These calculated values have been blurred a little, so none is exact

approximate HSE06 predicts that C on O's site next to W on Hf's site in monoclinic HfO2 (remark: some electrons of C_O–W_Hf(-4) may be the host's own; C_O–W_Hf can rearrange into a lower defect) has a -3/-4 level relative to the VBM of 5.51 eV.